A fitted model's guesses for real and hypothetical materials:

## Mg3B6C8 [P21/c]
ML-r2SCAN meta-GGA results
incompressibility: 158 GPa

## amorphous Ti82N12Ge6
ML-r2SCAN meta-GGA results
remark: a learned potential made the glass; the modulus is about 15% above a fully relaxed glass's
modulus of elasticity: 126 GPa

## NpPt2Si2 [I4/mmm], (001) surface
an ML model of the study of adsorption in HSE06 (starting from r2SCAN's structures) results
H adsorption energy (HSE06): -0.39 eV

## orthorhombic W2C(010)/orthorhombic InPO4(010) interface
ML-r2SCAN+rVV10 results
remark: this method failed a lab check
separation work: 2.19 J/m²